Sr₂CdWO₆ (Fm-3m), V(O) center | ML-r2SCAN with HSE06 band edges (remark: further charges may be stable) | acceptor ionization energy (0/1-): 3.91 eV
Mn₂Ge₃O₈ (C2/m) | ML-r2SCAN+U | CBM effective mass: 0.34 m0
Sc₄Ga₃Cu₂O₃ (I4/mmm), (310) facet | ML-r2SCAN | γ_surf: 1.25 J m-2
Sr₂FeIr (P-3), (01-11) facet | ML-r2SCAN+rVV10 | work function Φ: 2.74 eV
crystalline HfC in contact with a-HfO₂ | ML-r2SCAN (remark: a learned potential made the glass; this method failed a lab check) | effective metal work function: 4.51 eV
PbLa₂F₈ (C2/m) | ML-r2SCAN | effective mass of a hole (m*_h): 4.7 m0
Ra2SrC6O6N6 (R-3) | ML-r2SCAN | estimated electronic band gap: 5.04 eV
TiMn₄Cu₃GeO₁₃ (P-1) | ML-PBEsol+U | total (electronic + ionic) dielectric constant: 21.0
hexagonal C(0001) deposited on Dy₂O₃(110) | ML-r2SCAN+rVV10 with HSE06 band edges (remark: this method failed a lab check; 4f levels left out) | φ_Bn: 4.00 eV
Ga₀.₈₇₅In₀.₁₂₅N–Ga₀.₄₃₇₅Al₀.₅₆₂₅N heterointerface, strained to AlN (0001) | ML-HSE06+SOC (remark: this method failed a lab check) | E_v(In₀.₁₂₅Ga₀.₈₇₅N) - E_v(Al₀.₅₆₂₅Ga₀.₄₃₇₅N): 0.73 eV
Mg5CaS6 (C2/m) | ML-r2SCAN and r2SCAN+rVV10 | optical permittivity ε_opt: 4.95
NaLiSbCl6 (Pbcm) | ML-r2SCAN+rVV10 | estimated electronic band gap: 0.18 eV
Ti3Pd2 (I4/mmm), Pd and Ti on each other's sites, charge: 0 | ML-r2SCAN | antisite pair formation energy (nearby sites): 0.92 eV
Ti₅Si₄(001) deposited on AlInN₂(010) [wurtzite (10-10)] | ML-r2SCAN+rVV10 with HSE06 band edges (remark: this method failed a lab check) | φ_Bn: 0.41 eV
In₀.₉₃₇₅Ga₀.₀₆₂₅As₀.₉₃₇₅Sb₀.₀₆₂₅–InAs₀.₀₆₂₅P₀.₄₃₇₅Sb₀.₅ heterointerface, strained to InAs (001) | ML-HSE06+SOC (remark: this method failed a lab check) | E_c(InAs₀.₀₆₂₅P₀.₄₃₇₅Sb₀.₅) - E_c(In₀.₉₃₇₅Ga₀.₀₆₂₅As₀.₉₃₇₅Sb₀.₀₆₂₅): 0.48 eV
Tl₂InPaCl₈ (P2/m) | ML-r2SCAN+rVV10 | effective mass of a hole (m*_h): 1.64 m0
I-42d CuAlSe2(110) on R-3c TeO3(01-12) | ML-r2SCAN+rVV10 with HSE06 band edges | E_v(CuAlSe₂) - E_v(TeO₃): 2.35 eV
Nb (Im-3m), dilute Mg solute | ML-r2SCAN | enthalpy of solution from the pure element: 0.73 eV
TcBi4 (Cm), (111) surface | ML-r2SCAN | γ_surf: 0.38 J m-2
LaLiGeC (P4/nmm) | ML-r2SCAN | rigidity modulus: 40.9 GPa
BaIn2Te2Se2 (F222) | ML-r2SCAN+rVV10 | bulk modulus B: 26.6 GPa
amorphous Hf–Nb–Mg–O (14 at.% Hf, 10.8 at.% Nb, 10.1 at.% Mg and 65.1 at.% O) | ML-r2SCAN (remark: a learned potential made the glass) | dielectric constant κ (static): 18.6
La₃Cu₃Si (C2/m), (001) facet | an ML model of the study of adsorption in HSE06 (starting from r2SCAN+rVV10's structures) | ΔE_H* (HSE06): -0.81 eV
amorphous Sn–Si–Ge–O (21.7 at.% Sn, 6 at.% Si, 5.7 at.% Ge and 66.7 at.% O) | ML-r2SCAN+rVV10 (remark: a learned potential made the glass) | elastic modulus: 97 GPa
antiperovskite Sc₃SnC | ML-r2SCAN | Drude plasma energy ħΩ_p: 3.08 eV
Ni(001) on Ti-ended Ti5Si3(0001) (Mn5Si3 structure) | ML-r2SCAN+rVV10 (remark: this method failed a lab check) | work of separation: 4.45 J m-2
Ir (P6₃/mmc), single chromium impurity atom | ML-r2SCAN | enthalpy of solution from the pure element: -0.83 eV
Y₃ScMg₁₂ (P4/mmm) | ML-r2SCAN | Drude plasma energy ħΩ_p: 4.06 eV
Fm-3m Au(100) on Fd-3m ZnAl2O4(100) | ML-r2SCAN+rVV10 (remark: this method failed a lab check) | work of separation: 1.08 J m-2
C₉H₇NMg (P2₁2₁2₁) | ML-r2SCAN+rVV10 | effective mass of a hole (m*_h): 6.1 m0
amorphous Sb17Te56S27 | ML-r2SCAN+rVV10 (remark: a learned potential made the glass) | formation energy relative to the pure elements: 0.01 eV per atom
NbAs(001) deposited on SrTiN₂(001) | ML-r2SCAN+rVV10 with HSE06 band edges (remark: this method failed a lab check) | φ_Bn: -0.01 eV